# Estimates from a network trained on simulations

[ML-r²SCAN] Pt₃Ag gate on ZrO₂ (remark: a learned potential made the glass; this method failed a lab check): EWF = 4.76 eV
[ML-r²SCAN] Ti3La on amorphous ZrO2 (remark: a learned potential made the glass; this method failed a lab check): EWF = 3.59 eV